| Compound | Space group | Method | Remark | Result |
|---|---|---|---|---|
| (-211) Fe13Gd2 surface | P-1 | ML-r²SCAN+rVV10 | - | work function φ 3.91 eV |
| amorphous 68.9SiO2·11.1Ta2O5·20TiO2 | - | ML-r²SCAN+rVV10 | a learned potential made the glass | E-modulus 68 GPa |